Predictions of a model fitted to DFT for real and hypothetical materials (not simulated directly).

Within ML-r2SCAN+rVV10, F-43m GaSb(111)A on I-42m Ag2BaGeS4(100) (remark: this method failed a lab check) is found to have a work of separation of 0.84 J/m^2.